PrBO$_{3}$ (P$\bar{1}$) by ML-r2SCAN → birefringence 0.118
K$_{6}$VGe$_{2}$Au$_{3}$Se$_{12}$ (P$\bar{1}$) by ML-r2SCAN+rVV10 → distance to the next conduction band 0.18 eV
Mo$_{2}$O$_{4}$(VO$_{4}$) (P2$_{1}$2$_{1}$2$_{1}$) by ML-r2SCAN+U → volume 13.8 Å³ per atom
TlSrVO$_{5}$ (C2/c) by ML-r2SCAN → cohesive energy 5.08 eV/atom
MgCuAs$_{2}$O$_{7}$ (P2$_{1}$/c) by ML-r2SCAN+U → Curie Weiss temperature -14 K
SrCuSi$_{2}$ (P2$_{1}$/m) by ML-r2SCAN → width of hyperbolic range 0.129 eV
Ti$_{2}$MnFe$_{2}$Si (Cmcm) by ML-r2SCAN → transverse sound speed 3.98 km/s
Rb$_{2}$NaNpCl$_{6}$ (P2$_{1}$/c), at 300 K by ML-r2SCAN+U → heat capacity weighted anharmonic linewidth percent of frequency 7.01
Mg$_{3}$MoP$_{4}$ (Pmn2$_{1}$) by ML-r2SCANh → density 2.71 g/cm³
La2Pd3CuGa4 (P-4m2) by ML-r2SCAN → states at Fermi level 0.67 per eV per atom
LaAu$_{2}$(SO$_{4}$)$_{4}$ (C2/m) by ML-r2SCAN and HSE06 → highest polar longitudinal frequency 1332 cm-1
ZrPd$_{5}$Ge (P4/mmm) by ML-r2SCAN → resistivity times mean free path 31.7 ×10⁻¹⁶ Ω m²